A fitted model's guesses for known or invented materials:

Calculations on glassy 43.9HfO2–40.5PbO–15.6Nb2O5 (mol%) with ML-r²SCAN+rVV10 (remark: a learned potential made the glass) yield a density of 7.57 g/cm³. With ML-r²SCAN+rVV10, we obtain for amorphous Si19.9Y9.9B5.7Al2.7O50.6N11.1 (remark: a learned potential made the glass) a density of 3.30 g/cm³.